These calculated values have been blurred a little, so none is exact

A complex of substitutional indium on the hafnium sublattice and substitutional nitrogen on the oxygen sublattice in baddeleyite-type HfO2 was studied in approximate HSE06, where its binding energy in the neutral charge state equals 1.87 eV.